Task: estimate the ML-r2SCAN+rVV10 result for glassy Ga0.09Al0.03Se0.88 (remark: a learned potential made the glass).
Answer: modulus of elasticity in tension 15.1 GPa

Task: estimate the ML-r2SCAN+rVV10 with HSE06 band edges result for Fm-3m DyH2(111) on R-3m RbTmO2(10-14) (remark: this method failed a lab check; 4f levels left out).
Answer: n-type barrier height 1.11 eV

Q: What does ML-r2SCAN give for Na3AgGeV2TeO12 in Imm2?
A: The predicted energy band gap is 2.04 eV.

Task: estimate the ML-r2SCAN0 result for Rh2Ag3VCa3O9 in Cc.
Answer: total (electronic + ionic) dielectric constant 12.9

Task: estimate the ML-r2SCAN result for the TaTiSrKN4(001) surface in P4/nmm.
Answer: E_vac − E_VBM 2.41 eV

Q: What does ML-r2SCAN give for the (11-20) surface of Zn4TeO3 in R3m?
A: The E_vac − E_VBM is 5.20 eV.

Q: What does ML-RPBE give for the (210) surface plane of Cu-Pd compound Cu3Pd in Pm-3m?
A: The RPBE adsorption energy of S is -1.22 eV.

Q: What does ML-HSE06 + spin-orbit coupling give for AlSb/MgS0.1875Se0.8125 on InP0.25Sb0.75(001) (remark: this method failed a lab check)?
A: The barrier height for electrons going from the first layer to the second layer is -0.32 eV.